# Values estimated by a neural network for possibly hypothetical materials

SnP3/Si(111) Schottky contact; ML-r²SCAN with HSE06 band edges (remark: this method failed a lab check); electron barrier height 0.30 eV
glassy Mo84Ti16; ML-DFT-r2SCAN (remark: a learned potential made the glass; the modulus is about 15% above a fully relaxed glass's); Young's modulus 148 GPa
trigonal Zr2BiY2 (P-3m1); ML-DFT-r2SCAN; elastic shear modulus 29.3 GPa
orthorhombic C6H13NAs4 (Pnma); ML-r²SCAN+rVV10; average electron effective mass 1.36 mₑ
Ti2GaC(0001) (P6_3/mmc) deposited on 4H SiC(0001)A; ML-r²SCAN+rVV10 (remark: this method failed a lab check); work of separation W_sep 5.48 J m⁻²
orthorhombic Cs4CuPdO4 (Immm); ML-r²SCAN+rVV10; isotope-pure κ_ph at T = 300 K, averaged over directions (BTE, r2SCAN) 1.67 W m-1 K-1
KCaBr3 (Pnma), (121) surface, from the bulk band edges; ML-DFT-HSE06; VBM depth below vacuum 7.82 eV
MoGaAl4 (P4mm); ML-DFT-r2SCAN; bulk elastic modulus 129 GPa
Y4Al3Ge3Ir3C2 (P-42m), (210) surface; ML-DFT-r2SCAN; energy of adsorption of CO (r²SCAN meta-GGA) -1.99 eV
monoclinic BeGeAsP (Cc), substitutional Sb on the Ge site; an ML model of the study of a defect (r²SCAN, against HSE06's band edges) (remark: further charges may be stable); defect formation energy (DFE) with E_F at the center of the band gap, under defect-favoring growth conditions 1.10 eV
β-(Al0.125Ga0.875)2O3/β-Al0.75In0.5Ga0.75O3 heterojunction on a (−201) β-Al0.25Ga1.75O3 substrate; an ML model of a dielectric-dependent hybrid+SOC (remark: this method failed a lab check); conduction band lineup (β-Al0.75In0.5Ga0.75O3 measured from β-Al0.25Ga1.75O3) -0.01 eV
rhombohedral NiTi3B2(PO4)6 (R3); ML-DFT-HSE06; estimated bandgap energy 2.18 eV